Surrogate-model predictions

MoS2 (P63/mmc), H migration by the interstitial mechanism, bulk 2H, charge +1 by estimated r2SCAN meta-GGA -> migration barrier 0.6 eV
baddeleyite-type HfO₂, Lu_{Hf}–Beᵢ center by ML-predicted HSE06 hybrid DFT -> pairing energy (isolated defects minus complex) for Fermi level at the host's own trapped hole's level 0.15 eV